Predictions of a model fitted to DFT (not calculations):

Calculations on O vacancy in RaGe4O9 in P321 (in the growth that favours it most) with ML-r2SCAN with HSE06 band edges (remark: further charges may be stable) yield a formation energy with the Fermi level at midgap of 0.51 eV.
Calculations on an interstitial hydrogen atom (H(i)) in SiC in P6_3mc, No. 186 with an ML model of the study of a defect (r2SCAN, against HSE06's band edges) (remark: further charges may be stable) yield an energy of formation of the defect with the Fermi energy at the gap centre, in the growth limit that favours it of 3.01 eV.
With an ML model of the study of a defect (r2SCAN, against HSE06's band edges), we obtain for indium-site tin (Sn(In)) in ordered In0.5Al0.5N in Pna2_1, No. 33 (remark: further charges may be stable) an energy of formation of the defect with the Fermi energy at the gap centre, in the growth limit that favours it of -0.36 eV.
Calculations on magnesium-site lithium (Li(Mg)) in MgSiN2 in R-3m, No. 166 (in the growth that favours it most) with ML-r2SCAN with HSE06 band edges (remark: further charges may be stable) yield a formation energy with the Fermi level at midgap of -0.73 eV.
With ML-r2SCAN with HSE06 band edges, we obtain for an interstitial hydrogen atom (H(i)) in shandite-type SnInCo3S2 (in the growth that favours it most) (remark: further charges may be stable) a formation energy with the Fermi level at midgap of 1.04 eV.
Calculations on a missing selenium atom (v(Se)) in GaZnAgSe3 in Cm, No. 8 (in the growth that favours it most) with ML-r2SCAN with HSE06 band edges (remark: further charges may be stable) yield a formation energy with the Fermi level at midgap of 1.66 eV.
Calculations on a missing sulfur atom (v(S)) in InZn3KS5 in P1, No. 1 (in the growth that favours it most) with ML-r2SCAN with HSE06 band edges (remark: further charges may be stable) yield a formation energy with the Fermi level at midgap of 1.38 eV.
With an ML model of the study of a defect (r2SCAN, against HSE06's band edges), we obtain for copper-site europium (Eu(Cu)) in ZnCu2SiSe2S2 in C2, No. 5 (remark: further charges may be stable) an energy of formation of the defect with the Fermi energy at the gap centre, in the growth limit that favours it of 2.52 eV.
With ML-r2SCAN+rVV10 with HSE06 band edges, we obtain for K vacancy in K3Rb2La5S10 in P3 (in the growth that favours it most) (remark: further charges may be stable) a formation energy with the Fermi level at midgap of 0.40 eV.
With ML-r2SCAN with HSE06 band edges, we obtain for oxygen-site chlorine (Cl(O)) in TaNdBa2O6 in Fm-3m, No. 225 (in the growth that favours it most) (remark: further charges may be stable) a formation energy with the Fermi level at midgap of 0.74 eV.
With ML-r2SCAN+rVV10 with HSE06 band edges, we obtain for interstitial Cl in InAlAs2 in I-42d (in the growth that favours it most) (remark: further charges may be stable) a formation energy with the Fermi level at midgap of 3.02 eV.
With ML-r2SCAN with HSE06 band edges, we obtain for a missing magnesium atom (v(Mg)) in SnMg2O4 in Pbam, No. 55 (in the growth that favours it most) (remark: further charges may be stable) a formation energy with the Fermi level at midgap of 2.66 eV.
Calculations on sulfur-site tellurium (Te(S)) in Cu2S in P4_32_12, No. 96 (in the growth that favours it most) with ML-r2SCAN with HSE06 band edges (remark: further charges may be stable) yield a formation energy with the Fermi level at midgap of 0.47 eV.
Calculations on an interstitial bromine atom (Br(i)) in NaInSe2O6 in Pnma, No. 62 with an ML model of the study of a defect (r2SCAN, against HSE06's band edges) (remark: further charges may be stable) yield an energy of formation of the defect with the Fermi energy at the gap centre, in the growth limit that favours it of 3.12 eV.
With ML-r2SCAN with HSE06 band edges, we obtain for Pd on Cd's site in HgCd2Te3 in P3m1 (in the growth that favours it most) (remark: further charges may be stable) a formation energy with the Fermi level at midgap of 1.11 eV.
With ML-r2SCAN+rVV10 with HSE06 band edges, we obtain for tungsten-site niobium (Nb(W)) in WTe2 in P6_3/mmc, No. 194 (in the growth that favours it most) (remark: further charges may be stable) a formation energy with the Fermi level at midgap of -0.15 eV.
With ML-r2SCAN with HSE06 band edges, we obtain for a missing silicon atom (v(Si)) in AgIn3SiS7 in P6_3, No. 173 (in the growth that favours it most) (remark: further charges may be stable) a formation energy with the Fermi level at midgap of 1.87 eV.
With ML-r2SCAN with HSE06 band edges, we obtain for oxygen-site nitrogen (N(O)) in CuSr2Ge2O7 in P-42_1m, No. 113 (in the growth that favours it most) (remark: further charges may be stable) a formation energy with the Fermi level at midgap of 3.04 eV.
Calculations on interstitial B in Pb2S5 in P1 with an ML model of the study of a defect (r2SCAN+rVV10, against HSE06's band edges) (remark: further charges may be stable) yield an energy of formation of the defect with the Fermi energy at the gap centre, in the growth limit that favours it of 1.06 eV.
With ML-r2SCAN with HSE06 band edges, we obtain for an interstitial copper atom (Cu(i)) in Sn3Ti3Ba4O16 in R3, No. 146 (in the growth that favours it most) (remark: further charges may be stable) a formation energy with the Fermi level at midgap of 2.31 eV.
With ML-r2SCAN with HSE06 band edges, we obtain for a missing barium atom (v(Ba)) in Cd2Ba3Si2N6 in C2/c, No. 15 (in the growth that favours it most) (remark: further charges may be stable) a formation energy with the Fermi level at midgap of 2.66 eV.
Calculations on Fe on Ga's site in GaP in P63mc with an ML model of the study of a defect (r2SCAN, against HSE06's band edges) (remark: further charges may be stable) yield an energy of formation of the defect with the Fermi energy at the gap centre, in the growth limit that favours it of 1.18 eV.
Calculations on Ga on La's site in La3SbO3 in C2/m (in the growth that favours it most) with ML-r2SCAN with HSE06 band edges (remark: further charges may be stable) yield a formation energy with the Fermi level at midgap of 1.37 eV.
With ML-r2SCAN+rVV10 with HSE06 band edges, we obtain for K on Zn's site in CdZn3Te4 in P-43m (in the growth that favours it most) (remark: further charges may be stable) a formation energy with the Fermi level at midgap of 1.59 eV.